Surrogate-model predictions

Q: What does surrogate HSE06 give for F replacing a C atom paired with an extra, interstitial Na atom in 4H-SiC in P63mc?
A: The binding energy (positive if they attract) (between neutral defects) is 1.96 eV.

Q: What does ML-HSE06 give for a Mn_i interstitial beside an In_Zn substitution in wurtzite ZnO?
A: The pair binding energy at total charge +3 is -1.09 eV.

Q: What does estimated HSE06 give for a nearest-neighbor pair of titanium substituting for indium and a Cu_In substitution in bixbyite In2O3?
A: The pair binding energy (Cu_In(0) + Ti_In(+1) → Cu_In–Ti_In(+1)) is 0.2 eV.

Task: estimate the ML-estimated HSE06 result for a Li atom occupying a La lattice site next to a vanadium interstitial in hexagonal lanthanum oxide in P3̄m1, no. 164.
Answer: complex binding energy (neutral pair from neutral constituents, > 0 is attractive) 6.45 eV

Q: What does ML-r2SCAN give for interstitial S with charge -2 in zinc-blende ZnTe?
A: The activation energy for migration is 1.32 eV.

Task: estimate the estimated HSE06 result for the Fe_Al-Hf_Al complex in alpha-Al2O3 in R-3c (remark: shallow levels aren't counted).
Answer: thermodynamic charge transition level (0/-1) from the valence band 6.62 eV

Q: What does estimated HSE06 give for an extra Cr atom between lattice sites next to a vacancy on the N sublattice in β-Si3N4?
A: The equilibrium binding energy at the conduction band's bottom is 2.43 eV.

Q: What does ML-r2SCAN give for Re_i carrying total charge +2 in CdTe in F-43m (zinc-blende)?
A: The diffusion barrier is 1.05 eV.

Q: What does surrogate HSE06 give for P on the Ga sublattice adjacent to a vacancy on the Ga sublattice in wurtzite GaN?
A: The pair binding energy for a Fermi level at the valence band's top is 0.14 eV.

Task: estimate the estimated HSE06 result for the +1 state of the interstitial B atom in BeO (wurtzite).
Answer: diffusion barrier 1.26 eV

Task: estimate the surrogate HSE06 result for a nearest-neighbor pair of magnesium on the hafnium site and arsenic substituting for hafnium in HfZrO4 in Pc (an ordered alloy).
Answer: binding energy (positive if they attract) (As_Hf(-1) + Mg_Hf(-2) → As_Hf–Mg_Hf(-3)) 0.03 eV

Q: What does ML-estimated HSE06 give for the Ag_Si-Mn_Si pair in silicon?
A: The binding energy (positive if they attract) (Fermi level at the valence band's top) is 0.95 eV.

Task: estimate the estimated HSE06 result for Sb on the Al site paired with a K interstitial in wurtzite AlN.
Answer: binding energy of the complex formed via Sb_Al(-2) + K_i(+1) + e⁻ → Sb_Al–K_i(-2) 1.95 eV

Task: estimate the ML-predicted r2SCAN result for Mn_Hf with a neighbouring V_Hf [-3] in HfO2 in P21/c (monoclinic).
Answer: migration enthalpy 2.88 eV

Q: What does ML-r2SCAN give for the 0 state of Ag_i in MgO in Fm-3m (rock-salt)?
A: The rate-limiting migration barrier is 0.33 eV.

Q: What does ML-estimated HSE06 give for the Ge_Ti-Zr_Ti pair in rutile TiO2 in P42/mnm?
A: The binding energy (positive if they attract) (Ge_Ti(0) + Zr_Ti(0) → Ge_Ti–Zr_Ti(0)) is -0.08 eV.

Task: estimate the ML-HSE06 result for Si on the O site beside Na on the Sn site in alpha-SnO in P4/nmm.
Answer: association energy for Na_Sn(-1) + Si_O(+4) + 2 h⁺ → Na_Sn–Si_O(+5) 2.73 eV

Task: estimate the ML-predicted HSE06 result for an extra, interstitial H atom beside As in place of one Si atom in orthorhombic Si2N2O.
Answer: binding energy for As_Si(+1) + H_i(-1) → As_Si–H_i(0) 2.38 eV

Task: estimate the ML-HSE06 result for the Ag_C-B_C pair in diamond.
Answer: binding energy (attraction positive) for Ag_C(+1) + B_C(-1) → Ag_C–B_C(0) 2.43 eV

Q: What does ML-estimated HSE give for a complex of the vanadium interstitial and O on the Si site in low quartz (SiO$_2$)?
A: The pair binding energy (energy released on pairing) for Fermi energy at the conduction band edge is 3.27 eV.

Q: What does ML-predicted HSE06 give for Ga on Hf's site next to In on Hf's site in zircon-type HfSiO4?
A: The binding energy associated with Ga_Hf(-3) + In_Hf(-1) → Ga_Hf–In_Hf(-4) is -0.84 eV.

Task: estimate the ML-estimated r2SCAN result for the As interstitial [+3] in GeO2 in P42/mnm (rutile).
Answer: hopping barrier for long-range diffusion 1.81 eV

Task: estimate the ML-estimated HSE06 result for the -6 state of Be_Zr + V_Zr complex in tetragonal ZrO2.
Answer: diffusion barrier 2.11 eV

Task: estimate the surrogate HSE06 result for the 1NN complex of Y on the Zn sublattice with a vacancy on the Zn sublattice in zinc-blende ZnSe (remark: shallow levels aren't counted).
Answer: location of ε(0/-1) above the valence band edge 0.39 eV